These calculated values have been blurred a little, so none is exact

Within approximate HSE06, P migration by the interstitial mechanism in HfO2 (space group P21/c) (monoclinic, charge +5) is found to have a migration barrier (within the (1 0 0) plane) of 2.64 eV.